Learned estimates of DFT results for known or invented materials (not simulated directly):

When MgP2 in R3m is calculated with ML-r²SCAN+rVV10, the energy separation between the two highest valence bands is 0.345 eV.
We ran ML-r²SCAN+rVV10 on BaBe5H8I3Te in P3m1 and found that its energy separation between the two highest valence bands is 0.089 eV.
We ran ML-r²SCAN+rVV10 on ordered Cs1.5Rb0.5GaBi in Pm and found that its energy separation between the two highest valence bands is 0.275 eV.
When CrMnO8Rb3 in R3m is calculated with ML-DFT (r2SCAN), the energy separation between the two highest valence bands is 0.016 eV.
We ran ML-DFT (r2SCAN) on ordered LiSe0.5S1.5 in P21/c and found that its energy separation between the two highest valence bands is 0.014 eV.
When HO5RbSi2 in Pnma is calculated with ML-DFT (r2SCAN), the energy separation between the two highest valence bands is 0.000 eV.
When AgCsTe2 in C2/m is calculated with ML-r²SCAN+rVV10, the energy separation between the two highest valence bands is 0.495 eV.
We ran ML-DFT (r2SCAN) on Li2N4PTa in I-4 and found that its energy separation between the two highest valence bands is 0.141 eV.